Neural-network predictions for real and hypothetical materials.

compound  symmetry  case  functional  result
LaRhBi4  Cmcm  -  ML-r2SCAN  ε_2 at 1 eV excluding the intraband (Drude) term 39.3
KFe4Sb12  Im-3  -  ML-r2SCAN  universal anisotropic index 0.273
ZnZr3  P4/mmm, No. 123  -  ML-r2SCAN  unscreened Drude plasma energy 3.80 eV
Y6PtSe2S3  C2/m, No. 12  -  ML-r2SCAN  density of electronic states at ε_F 0.405 per eV per atom
Tl2NaCeBr6  Fm-3m, No. 225  -  ML-r2SCAN+rVV10  total magnetic moment per atom 0.106 μB per atom
Zr6C2O  Pnnm, No. 58  -  ML-r2SCAN+U  inverse volume compressibility 146 GPa
Eu6Mn4Si3P9Rh12  Immm, No. 71  -  ML-r2SCAN+U  mean-field critical temperature 116 K
ruthenium diphosphide (101) with a monoclinic alumina(100) overlayer  -  -  ML-r2SCAN+rVV10  interface dipole -0.48 eV
C28H32CoBr2O4P2W4  P-1, No. 2  -  ML-r2SCAN+rVV10  average sound speed v_avg 1.61 km/s
Ho9OsRu2O3  Pmm2  -  ML-r2SCAN  DOS(E_F) 0.421 per eV per atom
ordered PdGa0.5Al0.5  Fm-3m, No. 225  -  ML-r2SCAN  solar absorptivity of the opaque material 25.7 %
Eu6AsS4  Cmcm, No. 63  -  ML-r2SCAN  smallest intraband plasma frequency 0.36 eV
MgInGaS4  I-4, No. 82  at 300 kelvin  ML-r2SCAN+rVV10  κ_ph with boundary scattering for 100 nm grains 4.04 W/(m·K)
FeCoIr2Ru2W2  P4mm  -  ML-r2SCAN  color coordinate L* 83.3
ZrMg3Al2  P6/mmm, No. 191  -  ML-r2SCAN  unscreened Drude plasma energy 3.91 eV
Se6H20Cl2N2O2  P-1, No. 2  -  ML-r2SCAN+rVV10  energy offset between the first and second valence bands 0.073 eV